{"compound": "rhombohedral Ta₃NaCs₂H₃", "space_group": "R3̄m, rhombohedral", "method": "ML-DFT-HSE06", "predicted band gap [eV]": 0.00}